These calculated values have been blurred a little, so none is exact.

Applied to the C dopant occupying Si site 1 in layer 4 of an amorphous Ti0.62(Si,Ge)0.38 contact to Si0.5Ge0.5 (2 Ge and 2 Si nearest neighbors, sample 1), approximate r2SCAN (VASP, relaxed) gives the electron Schottky barrier shift ΔφBn as -0.08 eV.
The electron Schottky barrier shift ΔφBn for the As dopant occupying Si site 1 in layer 2 of an amorphous Ti0.62(Si,Ge)0.38 contact to Si0.5Ge0.5 (1 Ge and 3 Si nearest neighbors, sample 3), according to approximate r2SCAN (VASP, relaxed), is about -0.3 eV.
Turning to sample 4 of the a-Ti0.50(Si,Ge)0.50/Si0.5Ge0.5 contact stack with B in place of Si in the amorphous layer (site 4, coordination shell of 3 Ti, 2 Ge and 2 Si), the approximate r2SCAN (VASP, relaxed) electron Schottky barrier shift ΔφBn amounts to about 0.00 eV.
The electron Schottky barrier shift ΔφBn for As for Si in plane 4 (site 4, with 4 Si as neighbours) at a contact of amorphous Ti0.50Si0.50 on Si, sample 14, according to approximate r2SCAN (Ansatz, unrelaxed), is -0.5 eV.
Question: For the aluminum dopant replacing germanium at site 3 of atomic plane 3 (coordinated by 3 Ge and 1 Si) at the interface between Si0.5Ge0.5 and amorphous Ti0.33(Si,Ge)0.67, sample 4, what is the electron Schottky barrier shift ΔφBn in approximate r2SCAN (VASP, relaxed)? Answer: 0.57 eV.
For P substituting for Ge in atomic layer 1 (site 7, coordinated by 3 Ti, 1 Ge and 2 Si) in wide sample 2 of the interface between Si0.5Ge0.5 and amorphous Ti0.50(Si,Ge)0.50, we find the approximate HSE06 (VASP, unrelaxed) electron Schottky barrier shift ΔφBn to be -0.13 eV.
